Estimated by a model fitted to DFT

Task: estimate the ML-estimated HSE06 result for the Fe_Hf-Na_Hf pair in monoclinic HfO2 in P21/c.
Answer: binding energy for all-neutral constituents 0.79 eV

Q: What does ML-estimated HSE06 give for Y on the Sn site paired with a Sn vacancy in charge state -5 in SnO2 (rutile)?
A: The migration enthalpy is 2.72 eV.

Task: estimate the estimated HSE06 result for arsenic on the oxygen site paired with yttrium replacing a zirconium atom in Hf0.5Zr0.5O2 in hafnia's polar orthorhombic form, with Hf and Zr in alternate (001) planes (remark: shallow levels aren't counted).
Answer: location of ε(0/-2) above the valence band edge 2.76 eV

Q: What does estimated HSE06 give for a complex of substitutional nitrogen on the arsenic sublattice and an extra, interstitial iron atom in zinc-blende GaAs?
A: The binding energy of the pair in charge state +1 is 0.12 eV.

Task: estimate the surrogate HSE06 result for substitutional Cu on the Al sublattice paired with Mg on the Al site in corundum (Al2O3).
Answer: pair binding energy for a Fermi level at mid-gap -0.36 eV

Task: estimate the ML-estimated HSE06 result for Ga on N's site next to Mg on Si's site in β-Si3N4 in P63/m.
Answer: association energy for Ga_N(+2) + Mg_Si(0) → Ga_N–Mg_Si(+2) 5.12 eV

Task: estimate the estimated HSE06 result for mobile interstitial Ga in charge state -1 in monoclinic ZrO2.
Answer: activation energy for migration 2.11 eV

Task: estimate the surrogate HSE06 result for F on the O site paired with Mo in place of one Ga atom in β-Ga2O3 in C2/m.
Answer: complex binding energy with E_F at the conduction band's bottom 0.07 eV

Q: What does ML-estimated HSE06 give for C replacing an As atom next to interstitial F in zinc-blende AlAs?
A: The binding energy (positive if they attract) (C_As(-1) + F_i(+1) → C_As–F_i(0)) is 0.92 eV.

Task: estimate the ML-estimated HSE06 result for S_O + V_O complex in the +2 charge state in rutile GeO2.
Answer: migration barrier 2.56 eV

Task: estimate the surrogate HSE06 result for interstitial Cl next to interstitial Fe in germanium (remark: shallow levels aren't counted).
Answer: energy of the +2/+1 transition above the valence band top 0.08 eV

Task: estimate the surrogate HSE06 result for a complex of Si substituting for C and a C_i interstitial in diamond (remark: shallow levels aren't counted).
Answer: energy of the +1/0 transition above the valence band top 1.18 eV

Task: estimate the surrogate HSE06 result for a single Ag atom replacing C as a nearest neighbour of P at a site normally held by C in 4H-SiC.
Answer: reaction energy gain for Ag_C(0) + P_C(+1) → Ag_C–P_C(+1) 0.22 eV

Task: estimate the ML-estimated r2SCAN result for Mn migration by the interstitial mechanism in ZnO in P63mc (wurtzite, charge 0).
Answer: migration enthalpy 0.56 eV

Q: What does ML-HSE06 give for an Al atom occupying a Zn site paired with a Sn atom occupying a Zn site in zinc-blende ZnSe?
A: The binding energy with pair and constituents neutral is 0.21 eV.

Task: estimate the estimated HSE06 result for Na on Ga's site next to interstitial N in zinc-blende GaSb.
Answer: binding energy associated with Na_Ga(-1) + N_i(+1) → Na_Ga–N_i(0) 0.88 eV

Q: What does ML-estimated HSE06 give for the K interstitial next to one Y atom in place of a host Si atom in alpha-quartz SiO2 in P3221 (remark: shallow levels aren't counted)?
A: The transition level above valence band (+1/0) is 1.34 eV.

Q: What does ML-predicted HSE06 give for the H interstitial immediately neighbouring the H_i defect in periclase (MgO) (remark: shallow levels aren't counted)?
A: The depth of the 0/-2 level below the CBM is 0.56 eV.

Task: estimate the ML-HSE06 result for the Bi-on-Si substitution paired with one As atom in place of a host Ge atom at nearest-neighbour distance in zinc-blende SiGe in F-43m (an ordered alloy) (remark: shallow levels aren't counted).
Answer: (+2/0) level measured from the valence band maximum 0.5 eV

Q: What does estimated HSE06 give for a complex of substitutional Ag on the Ga sublattice and an Y_Ga substitution in wurtzite GaN in P63mc?
A: The stabilization energy of the pair in Ag_Ga(-1) + Y_Ga(0) → Ag_Ga–Y_Ga(-1) is 0.11 eV.

Task: estimate the estimated HSE06 result for Ba on Si's site next to a vacancy of Si in diamond cubic Si in Fd-3m.
Answer: equilibrium binding energy at the conduction band's bottom 3.9 eV

Q: What does surrogate HSE06 give for the Cu_Ti-N_O complex in anatase TiO2?
A: The binding energy (positive if they attract) (between neutral defects) is 3.64 eV.

Task: estimate the surrogate HSE06 result for Mg on the Y site paired with Si in place of one O atom in bixbyite Y2O3.
Answer: defect-pair binding energy for Mg_Y(-1) + Si_O(+4) → Mg_Y–Si_O(+3) 2.87 eV

Q: What does surrogate HSE06 give for the Re_Mo-Ta_Mo pair in bulk 2H-MoS2?
A: The binding energy (positive if they attract) (Fermi level at mid-gap) is 0.36 eV.

Task: estimate the surrogate r2SCAN result for the interstitial Ge atom in the +4 charge state in LaAlO3 in R-3c (rhombohedral).
Answer: energy barrier for diffusion (excluding formation) 2.16 eV

Task: estimate the ML-estimated HSE06 result for a Zn atom occupying an In site beside substitutional Nb on the In sublattice in bixbyite In2O3.
Answer: energy gain upon Nb_In(+2) + Zn_In(0) → Nb_In–Zn_In(+2) 0.38 eV

Task: estimate the surrogate HSE06 result for Mn interstitial in charge state +1 in GaP (zinc-blende).
Answer: migration enthalpy 0.58 eV

Q: What does estimated HSE06 give for interstitial Cr atoms carrying total charge +2 in zinc-blende CdTe?
A: The energy barrier for diffusion (excluding formation) is 0.72 eV.

Q: What does ML-estimated HSE06 give for one K atom in place of a host Ga atom directly beside substitutional Fe on the Zn site in crystalline InGaZnO4, with Ga and Zn ordered in rows?
A: The binding energy (positive if they attract) (Fe_Zn(+1) + K_Ga(0) → Fe_Zn–K_Ga(+1)) is 0.39 eV.

Task: estimate the ML-estimated r2SCAN result for interstitial Mn with charge +3 in YOF in R-3m (rhombohedral).
Answer: long-range migration barrier 1.99 eV

Task: estimate the estimated HSE06 result for the Hf_Si-Zr_Si complex in HfSiO4 in I41/amd (remark: shallow levels aren't counted).
Answer: location of ε(0/-1) above the valence band edge 6.39 eV

Q: What does ML-estimated r2SCAN give for Li on Ni moving with a neighbouring V_Ni in fluorite-type NiSi2?
A: The energy barrier for diffusion (excluding formation) is 3.24 eV.